ML-r2SCAN predicts that Y3Mg4Fe4 [Immm, no. 71] has an absorption cross section per particle volume (C_abs/V) for a small sphere immersed in water, 400 to 700 nm of 17.8 μm²/μm³.

ML-r2SCAN gives Sc2W3Pd [Cmmm, no. 65] an average interband contribution to Im(ε) in the 800–2500 nm range of 46.2.

ML-r2SCAN predicts that VNi4Sn [P21/m] has a predicted band gap in the presence of spin-orbit coupling of 0.00 eV.

ML-r2SCAN gives LaB [P63/mmc] a CIE L* of 78.1.